Task: estimate the ML model of a dielectric-dependent hybrid + SOC result for the interface of SrSnO₃ with KTa₀.₇₅Nb₀.₂₅O₃ on LaSc₀.₅In₀.₅O₃(001) (remark: this method failed a lab check).
Answer: ΔE_c (KTa₀.₇₅Nb₀.₂₅O₃ relative to SrSnO₃) -0.30 eV

Q: What does ML-r²SCAN give for Ca₂GaHg in Fm3̄m, cubic?
A: The K_0 is 40.8 GPa.